Learned estimates of DFT results for real and hypothetical materials:

Compound	Symmetry	System	Theory	Remark	Result
triclinic C18H22CuN4O8S2	P-1	Au at the C position	ML-r2SCAN+rVV10 with HSE06 band edges	further charges may be stable	transition level above valence band (0/-1) 2.19 eV
tetragonal TiMnCo2	P4/mmm	neutral Mn vacancy, at the Mn-rich extreme	ML-r2SCAN	-	formation energy 2.61 eV
orthorhombic Gd2MgAl2NiWO12	Cmcm	-	ML-r2SCAN+U	-	shear modulus 106 GPa
orthorhombic MnAlSi2	Cmmm	-	ML-r2SCAN	-	estimated band gap 0.00 eV
melt-quenched amorphous (In2O3)0.398(ZnO)0.438(Ga2O3)0.109(Al2O3)0.055	-	-	ML-r2SCAN+rVV10	a learned potential made the glass	density 6.12 g/cm³
orthorhombic ZrY3In	Cmcm	-	ML-r2SCAN	-	plasma frequency 2.16 eV
TaPd3 on Ga2AsSb(001)	-	-	ML-r2SCAN	-	interface energy 0.36 J/m²
melt-quenched amorphous (GeO2)0.503(Nb2O5)0.17(SiO2)0.327	-	-	ML-r2SCAN with HSE06's shift	a learned potential made the glass; this method failed a lab check	estimated Tauc gap 4.85 eV
a-SiO2 with a Ni3Sn overlayer	-	-	ML-r2SCAN	a learned potential made the glass; this method failed a lab check	effective work function 4.33 eV
La3Ni2In2Ti5	Cmmm	-	ML-r2SCAN	-	shear modulus 33.5 GPa
C10H16Se6S	P-1	-	ML-r2SCAN+rVV10	-	hole mass 4.1 m_e
Cu3Au(111) deposited on lithium gallate (100)	-	-	ML-r2SCAN+rVV10	this method failed a lab check	work of separation 1.58 J/m²